Estimates, from a fitted model

For each compound: ML-estimated phonon thermal conductivity [W/(m K)]; ML-estimated volume per atom [Å^3]; ML-estimated bulk modulus [GPa]; ML-estimated elastic modulus [GPa]; ML-estimated maximum zone-centre phonon frequency [cm⁻¹]
Mn3Si0.62P0.38: 7.9 12.12 124 204 444
Tb2Co12P7: 5.5 12.26 181 243 443
In2OsSe: 2.07 21.4 79 95 226
Eu0.9216Sr0.0384Fe4Sb11.94: 1.63 22.6 87 125 252
KAg2As: 0.64 25.3 32.5 36.1 224
Bi0.8Sb1.2Se2.73S0.27: 0.60 27.0 33.8 38.6 244
SrAg2SnO4: 2.62 15.53 92 72 637
EuBe2Sb2: 6.6 22.7 51 82 428